Surrogate-model predictions

crystal; functional; remark; work of separation per unit area [J m⁻²]
Al(100) covered by MnAs(101̄0); ML-estimated r2SCAN+rVV10; -; 1.55
SrCaGe(001) covered by HfS₂(0001); ML-estimated r2SCAN+rVV10; -; 0.93
BaMg₂Bi₂(0001) covered by cubic SrZrO₃(110); ML-estimated r2SCAN+rVV10; -; 1.07
hexagonal MoTe₂(0001) covered by Cd(101̄0); ML-estimated r2SCAN+rVV10; this method failed a lab check: work of separation; 0.48